# Output of a DFT surrogate for possibly hypothetical materials

Ir(100)–monolayer phosphorene interface | ML-r²SCAN+rVV10 with HSE06 band edges (remark: this method failed a lab check) | n-SBH 0.28 eV
HfSiS–monolayer SnS interface | ML-r²SCAN+rVV10 with HSE06 band edges (remark: this method failed a lab check) | n-SBH 1.60 eV
TiSe₂–monolayer MoSe₂ interface | ML-r²SCAN+rVV10 with HSE06 band edges (remark: this method failed a lab check) | n-SBH 1.54 eV
Nb₂CS₂–monolayer MoSe₂ interface | ML-r²SCAN+rVV10 with HSE06 band edges (remark: this method failed a lab check) | n-SBH 1.64 eV
RuAl(110)–monolayer SnS₂ interface | ML-r²SCAN+rVV10 with HSE06 band edges (remark: this method failed a lab check) | n-SBH 0.77 eV
HfSiS–monolayer GaS interface | ML-r²SCAN+rVV10 with HSE06 band edges (remark: this method failed a lab check) | n-SBH 1.19 eV
monolayer HfSe2 on Hf(0001) | ML-r²SCAN+rVV10 with HSE06 band edges (remark: this method failed a lab check) | n-SBH 0.22 eV
TaN(100)–monolayer WSSe (S side down) interface | ML-r²SCAN+rVV10 with HSE06 band edges (remark: this method failed a lab check) | n-SBH 0.42 eV
HfTe₂–monolayer MoSSe (S side down) interface | ML-r²SCAN+rVV10 with HSE06 band edges (remark: this method failed a lab check) | n-SBH 0.50 eV
Cu(100)–monolayer α-In₂Se₃ (octahedral In down) interface | ML-r²SCAN+rVV10 with HSE06 band edges (remark: this method failed a lab check) | n-SBH -0.44 eV
TiN(110)–monolayer MoSe₂ interface | ML-r²SCAN+rVV10 with HSE06 band edges (remark: this method failed a lab check) | n-SBH 0.42 eV
VS₂–monolayer PdSe₂ interface | ML-r²SCAN+rVV10 with HSE06 band edges (remark: this method failed a lab check) | n-SBH 1.64 eV
Os(0001)–monolayer ZrSe₂ interface | ML-r²SCAN+rVV10 with HSE06 band edges (remark: this method failed a lab check) | n-SBH 0.39 eV
Pd(111)–monolayer h-BN interface | ML-r²SCAN+rVV10 with HSE06 band edges (remark: this method failed a lab check) | n-SBH 3.26 eV
monolayer MoSi2N4 on Bi(0001) | ML-r²SCAN+rVV10 with HSE06 band edges (remark: this method failed a lab check) | n-SBH 0.30 eV
Ag(110)–monolayer SnSe₂ interface | ML-r²SCAN+rVV10 with HSE06 band edges (remark: this method failed a lab check) | n-SBH 0.02 eV
monolayer TiS3 on As(0001) | ML-r²SCAN+rVV10 with HSE06 band edges (remark: this method failed a lab check) | n-SBH 0.28 eV
Tl(0001)–monolayer GaS interface | ML-r²SCAN+rVV10 with HSE06 band edges (remark: this method failed a lab check) | n-SBH 0.32 eV
monolayer MoSi2N4 on Ag(111) | ML-r²SCAN+rVV10 with HSE06 band edges (remark: this method failed a lab check) | n-SBH 0.12 eV
NiSi₂(110)–monolayer PtSe₂ interface | ML-r²SCAN+rVV10 with HSE06 band edges (remark: this method failed a lab check) | n-SBH 0.82 eV
Mo(110)–monolayer PdSe₂ interface | ML-r²SCAN+rVV10 with HSE06 band edges (remark: this method failed a lab check) | n-SBH 1.12 eV
VSe₂–monolayer SnSe interface | ML-r²SCAN+rVV10 with HSE06 band edges (remark: this method failed a lab check) | n-SBH 1.46 eV
Cr(110)–monolayer SnO interface | ML-r²SCAN+rVV10 with HSE06 band edges (remark: this method failed a lab check) | n-SBH 1.68 eV
monolayer phosphorene on Cu(111) | ML-r²SCAN+rVV10 with HSE06 band edges (remark: this method failed a lab check) | n-SBH 0.46 eV
monolayer BiOCl on TiN(100) | ML-r²SCAN+rVV10 with HSE06 band edges (remark: this method failed a lab check) | n-SBH -0.63 eV
Pt(100)–monolayer phosphorene interface | ML-r²SCAN+rVV10 with HSE06 band edges (remark: this method failed a lab check) | n-SBH 0.28 eV
monolayer SnS on Ru(10-11) | ML-r²SCAN+rVV10 with HSE06 band edges (remark: this method failed a lab check) | n-SBH 0.66 eV
monolayer MoSSe (S side down) on Sn(100) | ML-r²SCAN+rVV10 with HSE06 band edges (remark: this method failed a lab check) | n-SBH 0.35 eV
monolayer TiS3 on Al(111) | ML-r²SCAN+rVV10 with HSE06 band edges (remark: this method failed a lab check) | n-SBH 0.16 eV
Cd(0001)–monolayer MoSSe (S side down) interface | ML-r²SCAN+rVV10 with HSE06 band edges (remark: this method failed a lab check) | n-SBH 0.17 eV
monolayer SnS on Cu(110) | ML-r²SCAN+rVV10 with HSE06 band edges (remark: this method failed a lab check) | n-SBH 0.72 eV
NiTe₂–monolayer Bi₂Te₃ interface | ML-r²SCAN+rVV10 with HSE06 band edges (remark: this method failed a lab check) | n-SBH -0.44 eV